1. Sc6SnSe5 (space group C2/m): ML-r2SCAN meta-GGA average imaginary part of the interband relative permittivity (800–2500 nm) 8
2. ZrPdZn2 (space group Cmcm): ML-r2SCAN meta-GGA average imaginary part of the interband relative permittivity (800–2500 nm) 37
3. cubic HfCo$_3$N (space group Pm$\bar{3}$m): ML-r2SCAN meta-GGA average imaginary part of the interband relative permittivity (800–2500 nm) 16
4. hexagonal NiCuS$_2$ (space group P6$_3$/mmc): ML-r2SCAN meta-GGA average imaginary part of the interband relative permittivity (800–2500 nm) 15
5. MnAl12Ni48C7 (space group P4/mmm): ML-r2SCAN meta-GGA average imaginary part of the interband relative permittivity (800–2500 nm) 54
6. BaCaLa2Rh (space group P4/mmm): ML-r2SCAN meta-GGA average imaginary part of the interband relative permittivity (800–2500 nm) 31
7. tetragonal Ti$_2$ORhCu$_2$Al$_2$ (space group P$\bar{4}$m2): ML-r2SCAN meta-GGA average imaginary part of the interband relative permittivity (800–2500 nm) 29
8. hexagonal SnHf$_2$C$_6$ (space group P6/mmm): ML-r2SCAN meta-GGA average imaginary part of the interband relative permittivity (800–2500 nm) 21
9. tetragonal V$_3$CrIr$_4$ (space group P4/mmm): ML-r2SCAN meta-GGA average imaginary part of the interband relative permittivity (800–2500 nm) 45
10. DyPtCo (space group Pnma): ML-r2SCAN meta-GGA average imaginary part of the interband relative permittivity (800–2500 nm) 39
11. tetragonal ScTi$_2$Cr (space group P4/mmm): ML-r2SCAN meta-GGA average imaginary part of the interband relative permittivity (800–2500 nm) 31
12. cubic Pt$_7$Zn (space group Fm$\bar{3}$m): ML-r2SCAN meta-GGA average imaginary part of the interband relative permittivity (800–2500 nm) 53
13. Y4SnS4 (space group P-4m2): ML-r²SCAN+rVV10 average imaginary part of the interband relative permittivity (800–2500 nm) 9
14. tetragonal PtCu$_6$Au (space group P4/mmm): ML-r2SCAN meta-GGA average imaginary part of the interband relative permittivity (800–2500 nm) 39
15. orthorhombic Ti$_2$In$_3$CuTe$_6$ (space group Cmmm): ML-r²SCAN+rVV10 average imaginary part of the interband relative permittivity (800–2500 nm) 17
16. rhombohedral Sc$_4$Ta$_{12}$Ag$_4$Ir$_3$Rh$_9$ (space group R3m): ML-r2SCAN meta-GGA average imaginary part of the interband relative permittivity (800–2500 nm) 43
17. Sr2YMg3Sn9 (space group Cmcm): ML-r2SCAN meta-GGA average imaginary part of the interband relative permittivity (800–2500 nm) 51
18. trigonal LaTaCu$_2$Zn$_2$ (space group P$\bar{3}$m1): ML-r2SCAN meta-GGA average imaginary part of the interband relative permittivity (800–2500 nm) 34
19. orthorhombic Ti$_3$Zn$_6$In$_5$Pd$_{11}$ (space group Amm2): ML-r2SCAN meta-GGA average imaginary part of the interband relative permittivity (800–2500 nm) 45
20. trigonal HfSc$_2$Ni$_4$Sn (space group P31m): ML-r2SCAN meta-GGA average imaginary part of the interband relative permittivity (800–2500 nm) 30
21. monoclinic Zr$_3$Rh$_2$Ga$_4$ (space group C2/m): ML-r2SCAN meta-GGA average imaginary part of the interband relative permittivity (800–2500 nm) 36
22. monoclinic Dy$_2$Ir$_2$C$_3$ (space group C2/m): ML-r2SCAN meta-GGA average imaginary part of the interband relative permittivity (800–2500 nm) 22
23. Zr3AgAu3 (space group Imm2): ML-r2SCAN meta-GGA average imaginary part of the interband relative permittivity (800–2500 nm) 32
24. Mn2Si6B (space group Fm-3m): ML-r2SCAN meta-GGA average imaginary part of the interband relative permittivity (800–2500 nm) 19
25. cubic Sc$_3$PbBe (space group Pm$\bar{3}$m): ML-r2SCAN meta-GGA average imaginary part of the interband relative permittivity (800–2500 nm) 25
26. hexagonal LiTa$_4$Sb$_8$ (space group P6$_3$/mmc): ML-r2SCAN meta-GGA average imaginary part of the interband relative permittivity (800–2500 nm) 24
27. orthorhombic ZrAgGaAl (space group Pmmm): ML-r2SCAN meta-GGA average imaginary part of the interband relative permittivity (800–2500 nm) 20
28. orthorhombic Sc$_3$CuIn$_2$ (space group Pbcm): ML-r2SCAN meta-GGA average imaginary part of the interband relative permittivity (800–2500 nm) 29
29. tetragonal Mg$_4$La$_4$Pt$_5$ (space group I4/m): ML-r2SCAN meta-GGA average imaginary part of the interband relative permittivity (800–2500 nm) 41
30. SrHf2Pt2 (space group I4/mmm): ML-r2SCAN meta-GGA average imaginary part of the interband relative permittivity (800–2500 nm) 26
31. hexagonal Gd$_6$NiAs$_6$Pd$_2$ (space group P6$_3$/mmc): ML-r2SCAN meta-GGA average imaginary part of the interband relative permittivity (800–2500 nm) 12
32. tetragonal Ca$_2$Ni$_3$CuBa$_4$ (space group P$\bar{4}$m2): ML-r2SCAN meta-GGA average imaginary part of the interband relative permittivity (800–2500 nm) 28